Formula  Functional  Remark  Estimated optical band gap E_g from the Tauc plot [eV]
amorphous Si62Zn17Ca14Zr7 oxide  ML-r2SCAN with HSE06's shift  a learned potential made the glass; this method failed a lab check  5.75
amorphous As16Ge3Sb6S75  ML-r2SCAN with HSE06's shift  a learned potential made the glass; this method failed a lab check  2.10
amorphous Ta oxynitride with 8% N  ML-r2SCAN with HSE06's shift  a learned potential made the glass; this method failed a lab check  4.12
amorphous yttrium magnesium boron oxynitride (Y0.51Mg0.45B0.04O0.705N0.38)  ML-r2SCAN with HSE06's shift  a learned potential made the glass; this method failed a lab check  3.25
amorphous S0.64Ge0.24W0.12  ML-r2SCAN with HSE06's shift  a learned potential made the glass; this method failed a lab check  2.06
Hf0.81As0.19 glass  ML-r2SCAN with HSE06's shift  a learned potential made the glass; this method failed a lab check  2.77
amorphous Hf0.91Ca0.09Ox  ML-r2SCAN with HSE06's shift  a learned potential made the glass; this method failed a lab check  5.52
amorphous Te63La22Mn15 oxide  ML-r2SCAN with HSE06's shift  a learned potential made the glass; this method failed a lab check  3.61
amorphous Zn84Ge10W6 oxide  ML-r2SCAN with HSE06's shift  a learned potential made the glass; this method failed a lab check  2.86
amorphous Si0.48Al0.23Sr0.16Li0.13O1.53  ML-r2SCAN with HSE06's shift  a learned potential made the glass; this method failed a lab check  6.39
amorphous Te0.36Se0.23Ge0.22As0.19  ML-r2SCAN with HSE06's shift  a learned potential made the glass; this method failed a lab check  0.87
amorphous Ta73Bi22Al5 oxide  ML-r2SCAN with HSE06's shift  a learned potential made the glass; this method failed a lab check  4.40
amorphous Sb0.4Ga0.36Ge0.14Te0.1  ML-r2SCAN with HSE06's shift  a learned potential made the glass; this method failed a lab check  0.33
amorphous Zn0.8W0.11Si0.09Ox  ML-r2SCAN with HSE06's shift  a learned potential made the glass; this method failed a lab check  3.33
amorphous Ge0.79Al0.21Ox  ML-r2SCAN with HSE06's shift  a learned potential made the glass; this method failed a lab check  4.64
amorphous Si0.49Al0.41Sn0.1O1.79  ML-r2SCAN with HSE06's shift  a learned potential made the glass; this method failed a lab check  4.76
amorphous BaPbOx (Ba:Pb = 91:9)  ML-r2SCAN with HSE06's shift  a learned potential made the glass; this method failed a lab check  3.08
amorphous Te0.46Hf0.28Se0.14In0.12  ML-r2SCAN with HSE06's shift  a learned potential made the glass; this method failed a lab check  1.39
amorphous Se0.58Sn0.26As0.16  ML-r2SCAN with HSE06's shift  a learned potential made the glass; this method failed a lab check  1.10
amorphous Ta0.52Bi0.25Ti0.12Si0.11O2.14  ML-r2SCAN with HSE06's shift  a learned potential made the glass; this method failed a lab check  4.25
amorphous hafnium silicon oxynitride (Hf0.6Si0.4O0.24N1.173)  ML-r2SCAN with HSE06's shift  a learned potential made the glass; this method failed a lab check  3.30
amorphous S0.62Ge0.23Sb0.15  ML-r2SCAN with HSE06's shift  a learned potential made the glass; this method failed a lab check  2.07
amorphous silicon lanthanum aluminum oxynitride (Si0.73La0.2Al0.07O1.221N0.429)  ML-r2SCAN with HSE06's shift  a learned potential made the glass; this method failed a lab check  5.24
amorphous Se0.36Si0.35S0.29  ML-r2SCAN with HSE06's shift  a learned potential made the glass; this method failed a lab check  2.82
amorphous La86Hf14 oxide  ML-r2SCAN with HSE06's shift  a learned potential made the glass; this method failed a lab check  5.00
amorphous Ga0.33Ge0.3W0.25In0.12O2.02  ML-r2SCAN with HSE06's shift  a learned potential made the glass; this method failed a lab check  4.26
amorphous Ba0.96Si0.04Ox  ML-r2SCAN with HSE06's shift  a learned potential made the glass; this method failed a lab check  3.48
amorphous Te0.38Ge0.37S0.25  ML-r2SCAN with HSE06's shift  a learned potential made the glass; this method failed a lab check  0.71
amorphous aluminum hafnium silicon oxynitride (Al0.48Hf0.36Si0.16O0.306N0.969)  ML-r2SCAN with HSE06's shift  a learned potential made the glass; this method failed a lab check  3.61
amorphous Te0.55Sb0.25Se0.2  ML-r2SCAN with HSE06's shift  a learned potential made the glass; this method failed a lab check  0.64
amorphous S0.47Se0.35Ge0.18  ML-r2SCAN with HSE06's shift  a learned potential made the glass; this method failed a lab check  2.04
amorphous Te0.55Sb0.39Ge0.06  ML-r2SCAN with HSE06's shift  a learned potential made the glass; this method failed a lab check  0.62